A fitted model's guesses for real and hypothetical materials (not calculations):

At the ML-DFT-r2SCAN level, Ba3Ga2Al3 [No. 194] shows a light transmittance τv of a 10 nm layer of 23 %.

At the ML-DFT-r2SCAN level, La3Sb [Pm-3m] shows a light transmittance τv of a 10 nm layer of 34 %.

According to ML-DFT-r2SCAN, HfPd2Au [I4/mmm] has a light transmittance τv of a 10 nm layer of 20 %.

At the ML-DFT-r2SCAN level, DyY2HfScRe2 [No. 62] shows a light transmittance τv of a 10 nm layer of 22 %.

At the ML-DFT-r2SCAN level, SrPdSi [No. 129] shows a light transmittance τv of a 10 nm layer of 47 %.

According to ML-DFT-r2SCAN, Sr2Au7Sb [No. 115] has a light transmittance τv of a 10 nm layer of 37 %.

At the ML-DFT-r2SCAN level, Zr3IrIn3 [Cmcm] shows a light transmittance τv of a 10 nm layer of 26 %.

At the ML-DFT-r2SCAN level, Ti4NbO5 [No. 12] shows a light transmittance τv of a 10 nm layer of 33 %.

At the ML-DFT-r2SCAN level, Hf2ScC2 [No. 166] shows a light transmittance τv of a 10 nm layer of 37 %.

According to ML-DFT-r2SCAN, Sc2CoAu [No. 123] has a light transmittance τv of a 10 nm layer of 35 %.

According to ML-DFT-r2SCAN, Y2CoNi9 [No. 51] has a light transmittance τv of a 10 nm layer of 21 %.

At the ML-DFT-r2SCAN level, MgTi3Zn6 [No. 11] shows a light transmittance τv of a 10 nm layer of 20 %.

According to ML-DFT-r2SCAN, SrCaReGe2Os [No. 8] has a light transmittance τv of a 10 nm layer of 29 %.

According to ML-DFT-r2SCAN, Si2CoRh [Fm-3m] has a light transmittance τv of a 10 nm layer of 29 %.

According to ML-r²SCAN+rVV10, Zr2SiTeSe2 [No. 115] has a light transmittance τv of a 10 nm layer of 35 %.

At the ML-DFT-r2SCAN level, AuPtCu3Sn2 [Cmcm] shows a light transmittance τv of a 10 nm layer of 26 %.

At the ML-r²SCAN+rVV10 level, Sr4ZrP [No. 123] shows a light transmittance τv of a 10 nm layer of 51 %.

According to ML-DFT-r2SCAN, La2Nb3Ge5Te10 [No. 166] has a light transmittance τv of a 10 nm layer of 23 %.

According to ML-DFT-r2SCAN, SrCdSn3 [No. 119] has a light transmittance τv of a 10 nm layer of 17 %.

According to ML-DFT-r2SCAN, La2VPt3Sn4 [No. 115] has a light transmittance τv of a 10 nm layer of 27 %.

At the ML-DFT-r2SCAN level, Zn2NiGeN [No. 123] shows a light transmittance τv of a 10 nm layer of 34 %.

At the ML-DFT-r2SCAN level, TiNbFe6 [Amm2] shows a light transmittance τv of a 10 nm layer of 17 %.

According to ML-DFT-r2SCAN, MnFeZnHg [R3m] has a light transmittance τv of a 10 nm layer of 28 %.

According to ML-DFT-r2SCAN, ScAlCo2Ni3Pt9 [P4/mmm] has a light transmittance τv of a 10 nm layer of 17 %.

According to ML-DFT-r2SCAN, TaVBC [Cmcm] has a light transmittance τv of a 10 nm layer of 22 %.

At the ML-DFT-r2SCAN level, LaAl2Pd5Pt7Au6 [Cmmm] shows a light transmittance τv of a 10 nm layer of 23 %.

At the ML-DFT-r2SCAN level, CuGeK [No. 216] shows a light transmittance τv of a 10 nm layer of 48 %.

At the ML-DFT-r2SCAN level, Sc2BePd4Mg4 [Immm] shows a light transmittance τv of a 10 nm layer of 36 %.

At the ML-DFT-r2SCAN level, La3NpSe2 [Immm] shows a light transmittance τv of a 10 nm layer of 43 %.

At the ML-DFT-r2SCAN level, TmPSe [No. 62] shows a light transmittance τv of a 10 nm layer of 42 %.

According to ML-DFT-r2SCAN, Mg3Ti3In2 [No. 38] has a light transmittance τv of a 10 nm layer of 22 %.

According to ML-DFT-r2SCAN, Nd8TaNb2GeIr4 [No. 1] has a light transmittance τv of a 10 nm layer of 22 %.